Approximate values from a learned model for known or invented materials

Q: What does ML-r²SCAN give for Ca2Mg10Cu3Ni (space group Imma, no. 74)?
A: The perceptual lightness L* is 89.

Task: estimate the ML-r²SCAN result for CaAu2Al3 (space group C2/m, no. 12).
Answer: perceptual lightness L* 79

Q: What does ML-r²SCAN give for Al9Zn6In9SiGe (space group P3, no. 143)?
A: The perceptual lightness L* is 93.

Task: estimate the ML-r²SCAN result for Zr9Ti3CrIr8W3 (space group Pnma, no. 62).
Answer: perceptual lightness L* 79

Task: estimate the ML-r²SCAN result for Hf4CP2As (space group P-3m1, no. 164).
Answer: perceptual lightness L* 73

Task: estimate the ML-r²SCAN result for LaFe3 (space group R-3m).
Answer: perceptual lightness L* 80

Q: What does ML-r²SCAN give for OGa2Fe2Sn2 (space group R-3m)?
A: The perceptual lightness L* is 80.

Task: estimate the ML-r²SCAN result for Ca8PdZn2 (space group C2/m, no. 12).
Answer: perceptual lightness L* 84

Task: estimate the ML-r²SCAN result for HfTcB2 (space group Pnma, no. 62).
Answer: perceptual lightness L* 77

Task: estimate the ML-r²SCAN result for MgTi5Ga3 (space group P63/mcm, no. 193).
Answer: perceptual lightness L* 77

Task: estimate the ML-r²SCAN result for BaSrZr4Sn2 (space group P-6m2, no. 187).
Answer: perceptual lightness L* 75

Q: What does ML-r²SCAN give for Mn5Ru6As (space group Immm)?
A: The perceptual lightness L* is 79.